ML-r²SCAN gives Pt<sub>4</sub>AlGe<sub>3</sub> [#8] a hyperbolic window width of 0.00 eV.
ML-r2SCAN+rVV10 predicts that CsKLi<sub>2</sub>Ag<sub>3</sub>Sb<sub>3</sub> [#5] has a spin-orbit-corrected formation energy per atom of -0.4 eV atom⁻¹.
ML-r2SCAN+rVV10 predicts that K<sub>2</sub>Pt<sub>2</sub>Sb [#71] has a T<sub>Debye</sub> of 186 K.
ML-r2SCAN+U predicts that BeCo<sub>2</sub>Fe(AsO<sub>4</sub>)<sub>3</sub> [#74] has a vibrational contribution to the free energy at 50 K of 79 meV per atom.
ML-r²SCAN gives SrY<sub>3</sub>B<sub>2</sub>Ir<sub>2</sub>O<sub>13</sub> [#148] a m<sub>h</sub>* (ab plane) of 8 mₑ.
ML-r2SCAN+U gives CoMnNpO<sub>6</sub> [#163] a m<sub>h</sub>* (ab plane) of 7 mₑ.
ML-r²SCAN predicts that K<sub>4</sub>CdNb<sub>5</sub>O<sub>15</sub>Cl [#75] has a predicted dE_g^dir/d ln V of -0.9 eV.
ML-r²SCAN gives Ca<sub>2</sub>Re<sub>2</sub>Zn [#71] a (ρλ)_max (worst transport axis) of 67 ×10⁻¹⁶ Ω m².